triclinic Mg6PaNb2VO16 in No. 1
functional: ML-r²SCAN
hole effective mass m_h*: 5 m0

monoclinic FeMo(SO4)2 in No. 12
functional: ML-r2SCAN+U
hole effective mass m_h*: 12 m0

CdSb2Se4 in C2/m
functional: ML-r2SCAN+rVV10
hole effective mass m_h*: 0.6 m0

MnGa2TiO6 in R3
functional: ML-r2SCAN+U
hole effective mass m_h*: 7 m0

hexagonal Ba3GdTiS6 in No. 186
functional: ML-r2SCAN+rVV10
hole effective mass m_h*: 5 m0

monoclinic CsKDy4Cl7F7 in No. 14
functional: ML-r2SCAN+rVV10
hole effective mass m_h*: 5 m0

LiTa(AsO4)2 in C2/m
functional: ML-r²SCAN
hole effective mass m_h*: 3 m0

triclinic K3YBi3TeCl13 in No. 2
functional: ML-r2SCAN+rVV10
hole effective mass m_h*: 5 m0

triclinic B8H11N5O3 in No. 2
functional: ML-r2SCAN+rVV10
hole effective mass m_h*: 8 m0

orthorhombic RbBeAlSn2F10 in No. 61
functional: ML-r²SCAN
hole effective mass m_h*: 7 m0

CsNbLa2O6 in Pmn21
functional: ML-r²SCAN
hole effective mass m_h*: 6 m0

monoclinic NaAlH3BBr2O10 in No. 15
functional: ML-r²SCAN
hole effective mass m_h*: 8 m0

tetragonal Mg3Be3Si6Sb8As4 in No. 82
functional: ML-r²SCAN
hole effective mass m_h*: 0.3 m0

triclinic Na2Y4Ti3Ga2PbO17 in No. 2
functional: ML-r²SCAN
hole effective mass m_h*: 2.5 m0

KGdS4 in P4/nbm
functional: ML-r2SCAN+rVV10
hole effective mass m_h*: 0.6 m0

orthorhombic ZrIn3CuTe3Se2 in No. 31
functional: ML-r2SCAN+rVV10
hole effective mass m_h*: 0.7 m0

orthorhombic LaGaOS2 in No. 29
functional: ML-r²SCAN
hole effective mass m_h*: 1.5 m0

BaTlPuSe3 in Cmcm
functional: ML-r2SCAN+rVV10
hole effective mass m_h*: 2.0 m0

triclinic Al4Zn2SnPdO12 in No. 2
functional: ML-r²SCAN
hole effective mass m_h*: 4 m0

monoclinic N16H18O3 in No. 4
functional: ML-r2SCAN+rVV10
hole effective mass m_h*: 17 m0

monoclinic Ti9Ge3H8O28 in No. 12
functional: ML-r2SCAN+rVV10
hole effective mass m_h*: 8 m0

triclinic C12H10F2CsN2O4 in No. 2
functional: ML-r2SCAN+rVV10
hole effective mass m_h*: 17 m0

Ag3Hg2In3Te8 in P-4
functional: ML-r2SCAN, without spin-orbit coupling, averaged at 300 K, over all directions
direction-averaged hole mass: 0.5 m0

K3TiSe3 in P21/c
functional: ML-r2SCAN+rVV10
hole effective mass m_h*: 21 m0

orthorhombic Pb(H2PO2)Cl·H2O in No. 61
functional: ML-r2SCAN+U+rVV10
hole effective mass m_h*: 2.9 m0

Sr3MgTl2Br14 in C2/m
functional: ML-r2SCAN+rVV10
hole effective mass m_h*: 3.1 m0

rhombohedral Pb3SnTe4 in No. 166
functional: ML-r2SCAN+rVV10
hole effective mass m_h*: 0.13 m0

monoclinic KAgBeBr4 in No. 11
functional: ML-r2SCAN+rVV10
hole effective mass m_h*: 1.7 m0

FrLiPo in R-3
functional: ML-r²SCAN
hole effective mass m_h*: 1.7 m0

orthorhombic Sr4Se3S in No. 65
functional: ML-r2SCAN+rVV10
hole effective mass m_h*: 0.8 m0

tetragonal CsRb2CeY3O8 in No. 115
functional: ML-r2SCAN+rVV10
hole effective mass m_h*: 2.2 m0

rhombohedral Th2H4IBr3 in No. 166
functional: ML-HSE06 with spin-orbit coupling where it matters, averaged at 300 K, over all directions
⟨m_h*⟩ (HSE06): 1.1 m0